Estimates, from a fitted model

# ML-estimated static dielectric constant
Bi2MgV2O9 (#36), 28.9
TiTaHoNd2O9, 29.7
B3Ba4NdO10, 12.3
Ag2CoF4, 8.4
H3Ga, 6.3
FeMnCdO4, 13.5
Pd2CaF6, 5.7
Cu1.92O0.99N0.054Li0.036 (#224), 7.4